ML-r²SCAN with hybrid band edges gives a Ti0.8Ga0.2O1.9/gallium phosphide gate stack (remark: a learned potential made the glass; this method failed a lab check) a conduction-edge offset (barrier for electrons) of 0.22 eV.
ML-r²SCAN with hybrid band edges gives amorphous Nd0.9Si0.1N1.03 on 4H-SiC (remark: a learned potential made the glass; this method failed a lab check; 4f levels left out) a conduction-edge offset (barrier for electrons) of -0.61 eV.
ML-r²SCAN with hybrid band edges gives amorphous La0.6Y0.4O0.91N0.39 on 4H-SiC (remark: a learned potential made the glass; this method failed a lab check) a conduction-edge offset (barrier for electrons) of -0.40 eV.
ML-r²SCAN with hybrid band edges gives an Y0.7La0.3O1.5/silicon gate stack (remark: a learned potential made the glass; this method failed a lab check) a conduction-edge offset (barrier for electrons) of 1.70 eV.
ML-r²SCAN with hybrid band edges predicts that a Hf0.9Mg0.1O1.38N0.35/4H-SiC gate stack (remark: a learned potential made the glass; this method failed a lab check) has a conduction-edge offset (barrier for electrons) of 0.39 eV.
ML-r²SCAN with hybrid band edges gives amorphous Dy0.9Si0.1O1.55 on GaAs (remark: a learned potential made the glass; this method failed a lab check; 4f levels left out) a conduction-edge offset (barrier for electrons) of 1.96 eV.
ML-r²SCAN with hybrid band edges gives a Nd0.6B0.4O0.91N0.39/gallium nitride gate stack (remark: a learned potential made the glass; this method failed a lab check; 4f levels left out) a conduction-edge offset (barrier for electrons) of 1.61 eV.
ML-r²SCAN with hybrid band edges predicts that a Nb0.6Ti0.4O1.67N0.42/InGaAs2 gate stack (remark: a learned potential made the glass; this method failed a lab check) has a conduction-edge offset (barrier for electrons) of 1.13 eV.
ML-r²SCAN with hybrid band edges predicts that amorphous Zr0.6Nb0.4O2.2 on 4H-SiC (remark: a learned potential made the glass; this method failed a lab check) has a conduction-edge offset (barrier for electrons) of -0.10 eV.
ML-r²SCAN with hybrid band edges gives amorphous Al0.8Ga0.2O1.5 on monolayer MoTe2 (remark: a learned potential made the glass; this method failed a lab check) a conduction-edge offset (barrier for electrons) of 0.94 eV.
ML-r²SCAN with hybrid band edges gives an Al0.5Ga0.5O0.91N0.39/ML tungsten diselenide gate stack (remark: a learned potential made the glass; this method failed a lab check) a conduction-edge offset (barrier for electrons) of 0.22 eV.
ML-r²SCAN with hybrid band edges predicts that amorphous AlTaO4 on Si (remark: a learned potential made the glass; this method failed a lab check) has a conduction-edge offset (barrier for electrons) of 0.90 eV.
ML-r²SCAN with hybrid band edges predicts that amorphous Si0.9Ge0.1O2 on GaN (remark: a learned potential made the glass; this method failed a lab check) has a conduction-edge offset (barrier for electrons) of 3.43 eV.
ML-r²SCAN with hybrid band edges predicts that a TixGe1−xO2 (x = 0.7)/ML molybdenum diselenide gate stack (remark: a learned potential made the glass; this method failed a lab check) has a conduction-edge offset (barrier for electrons) of 0.35 eV.
ML-r²SCAN with hybrid band edges gives a Ga0.6Si0.4S1.24N0.31/4H-SiC gate stack (remark: a learned potential made the glass; this method failed a lab check) a conduction-edge offset (barrier for electrons) of 0.89 eV.
ML-r²SCAN with hybrid band edges gives a strontium pyroniobate/4H-SiC gate stack (remark: a learned potential made the glass; this method failed a lab check) a conduction-edge offset (barrier for electrons) of -0.20 eV.
ML-r²SCAN with hybrid band edges predicts that amorphous Si0.7Hf0.3O1.71N0.19 on SiGe (remark: a learned potential made the glass; this method failed a lab check) has a conduction-edge offset (barrier for electrons) of 2.82 eV.
ML-r²SCAN with hybrid band edges gives amorphous AlYO3 on InP (remark: a learned potential made the glass; this method failed a lab check) a conduction-edge offset (barrier for electrons) of 2.70 eV.
ML-r²SCAN with hybrid band edges gives a Mg0.7Ge0.3O1.3/gallium nitride gate stack (remark: a learned potential made the glass; this method failed a lab check) a conduction-edge offset (barrier for electrons) of 1.11 eV.
ML-r²SCAN with hybrid band edges gives a Ge0.8Nb0.2O2.1/gallium nitride gate stack (remark: a learned potential made the glass; this method failed a lab check) a conduction-edge offset (barrier for electrons) of 1.22 eV.
ML-r²SCAN with hybrid band edges, after melting in r²SCAN gives a Si0.8Nd0.2O1.9/germanium gate stack (remark: this method failed a lab check; 4f levels left out) a conduction-edge offset (barrier for electrons) of 3.94 eV.
ML-r²SCAN with hybrid band edges predicts that amorphous Ta0.6Ba0.4O1.9 on Si (remark: a learned potential made the glass; this method failed a lab check) has a conduction-edge offset (barrier for electrons) of 1.27 eV.
ML-r²SCAN with hybrid band edges predicts that a P0.7La0.3O2.2/silicon gate stack (remark: a learned potential made the glass; this method failed a lab check) has a conduction-edge offset (barrier for electrons) of 3.65 eV.
ML-r²SCAN with hybrid band edges predicts that a Hf0.6La0.4O1.31N0.33/4H-SiC gate stack (remark: a learned potential made the glass; this method failed a lab check) has a conduction-edge offset (barrier for electrons) of 0.30 eV.
ML-r²SCAN with hybrid band edges predicts that a NbTmO4/silicon gate stack (remark: a learned potential made the glass; this method failed a lab check; 4f levels left out) has a conduction-edge offset (barrier for electrons) of 0.58 eV.
ML-r²SCAN with hybrid band edges predicts that amorphous Al0.5Zr0.5O1.27N0.32 on GaN (remark: a learned potential made the glass; this method failed a lab check) has a conduction-edge offset (barrier for electrons) of 1.37 eV.
ML-r²SCAN with hybrid band edges predicts that a Zn0.6Y0.4O0.73N0.31/indium antimonide gate stack (remark: a learned potential made the glass; this method failed a lab check) has a conduction-edge offset (barrier for electrons) of 1.58 eV.
ML-r²SCAN with hybrid band edges gives a Pr0.7Zr0.3OP0.43/gallium nitride gate stack (remark: a learned potential made the glass; this method failed a lab check; 4f levels left out) a conduction-edge offset (barrier for electrons) of 0.96 eV.
ML-r²SCAN with hybrid band edges predicts that a HfMgO3/SiGe gate stack (remark: a learned potential made the glass; this method failed a lab check) has a conduction-edge offset (barrier for electrons) of 2.20 eV.
ML-r²SCAN with hybrid band edges gives amorphous Lu0.7Tm0.3O1.5 on monolayer WSe2 (remark: a learned potential made the glass; this method failed a lab check; 4f levels left out) a conduction-edge offset (barrier for electrons) of 2.43 eV.
ML-r²SCAN with hybrid band edges predicts that a Ga0.7Ti0.3O1.65/SiGe gate stack (remark: a learned potential made the glass; this method failed a lab check) has a conduction-edge offset (barrier for electrons) of 0.65 eV.
ML-r²SCAN with hybrid band edges gives a B0.6Ho0.4O1.5/silicon gate stack (remark: a learned potential made the glass; this method failed a lab check; 4f levels left out) a conduction-edge offset (barrier for electrons) of 2.40 eV.